Values estimated by a neural network for possibly hypothetical materials (not first-principles results)

an ML model of an optimally tuned hybrid with spin-orbit coupling predicts that monoclinic IKO₆Pb₂ (P2₁/c, no. 14) has an estimated VBM–CBM gap of 4.69 eV.

ML-r2SCAN+rVV10 with HSE06 band edges gives the TiH₂ (101)/Ho₂O₃ (110) interface (remark: this method failed a lab check; 4f levels left out) a Schottky barrier Φn of 1.70 eV.